## amorphous Hf58B27Mg15 oxynitride with 73% N
ML-r2SCAN+rVV10 results
remark: a learned potential made the glass
formation energy E_f: -1.97 eV atom⁻¹

## a-In0.36As0.36Sb0.28
ML-r2SCAN+rVV10 results
remark: a learned potential made the glass
formation energy E_f: -0.11 eV atom⁻¹

## amorphous Hf44In39Ba17 oxide
ML-r2SCAN+rVV10 results
remark: a learned potential made the glass
formation energy E_f: -2.93 eV atom⁻¹

## a-Mg0.37Sn0.3In0.22W0.11O1.63
ML-r2SCAN+rVV10 results
remark: a learned potential made the glass
formation energy E_f: -2.19 eV atom⁻¹

## amorphous Al47Si38B15 oxynitride with 12% N
ML-r2SCAN+rVV10 results
remark: a learned potential made the glass
formation energy E_f: -2.73 eV atom⁻¹

## a-Al0.8Nb0.11W0.09O1.74
ML-r2SCAN+rVV10 results
remark: a learned potential made the glass
formation energy E_f: -3.04 eV atom⁻¹

## amorphous silicon-nitrogen-hydrogen (29 at.% Si, 29 at.% N and 42 at.% H, mass density 2.102 g cm⁻³)
ML-r2SCAN+rVV10 results
remark: a learned potential made the glass
formation energy E_f: -0.58 eV atom⁻¹

## amorphous Al32Co29Si24Nb15 oxynitride with 50% N
ML-r2SCAN+rVV10 results
remark: a learned potential made the glass
formation energy E_f: -1.82 eV atom⁻¹

## amorphous Zn67W18Ge15 oxide
ML-r2SCAN+rVV10 results
remark: a learned potential made the glass
formation energy E_f: -1.81 eV atom⁻¹

## a-Si0.65P0.16Mg0.15Zr0.04O1.93
ML-r2SCAN+rVV10 results
remark: a learned potential made the glass
formation energy E_f: -2.89 eV atom⁻¹

## a-In0.39Ge0.19Si0.42
ML-r2SCAN+rVV10 results
remark: a learned potential made the glass
formation energy E_f: 0.12 eV atom⁻¹

## a-Si0.7B0.15Zr0.15O1.93
ML-r2SCAN+rVV10 results
remark: a learned potential made the glass
formation energy E_f: -2.99 eV atom⁻¹

## Ni0.7Ba0.14Co0.04B0.12 metallic glass
ML-r²SCAN results
remark: a learned potential made the glass
formation energy E_f: -0.01 eV atom⁻¹

## a-As0.1Sb0.44Se0.14S0.32
ML-r2SCAN+rVV10 results
remark: a learned potential made the glass
formation energy E_f: -0.10 eV atom⁻¹

## a-Mg0.17Se0.83
ML-r2SCAN+rVV10 results
remark: a learned potential made the glass
formation energy E_f: -0.25 eV atom⁻¹

## amorphous Ni21Si44H35 at 1.914 g/cm³
ML-r2SCAN+rVV10 results
remark: a learned potential made the glass
formation energy E_f: 0.00 eV atom⁻¹